Learned estimates of DFT results for real and hypothetical materials (not calculations)

ML-DFT (r2SCAN) run on Cu2Ag2La in No. 139 finished: interband ε2 (0.5 eV) = 72